1. (102) TiVGa6 surface (space group P4/mmm): ML-r²SCAN E_surf 1.36 J m-2